At the ML-r2SCAN level, Sc5Ru4Pt [P4/mmm] shows a predicted band gap of 0.0 eV.

According to ML-r2SCAN, the Ag_Ge–Ge_Ag double antisite in Ag2Rb4Ge3Te9 [Cmc21] (charge: 0) has an energy to exchange two nearby atoms of 1.2 eV.